The (310) surface of Sc2Ir3Ga9 in Cmcm was studied in ML-DFT (r2SCAN), where its work function equals 4.12 eV.
amorphous Ta65Mg35 oxide was studied in ML-DFT (r2SCAN) (remark: a learned potential made the glass), where its static relative permittivity equals 16.2.